Rough figures, taken from calculations and perturbed at random

GaN, F_{i}-Sc_{Ga} by approximate HSE06 (remark: Sc_Ga–F_i(+1) can rearrange into a lower defect; Sc_Ga–F_i can rearrange into a lower defect; the host may rearrange around Sc_Ga–F_i(+1)) → E(+1/-1) - E_VBM 0.87 eV
Si, Zn_{Si}-S_{Si} by approximate HSE06 → Eb for neutral defects (isolated defects minus complex) 3.19 eV